* ZnTiTeO6 [P-31c]: ML-r2SCANh optical permittivity ε_opt 4.37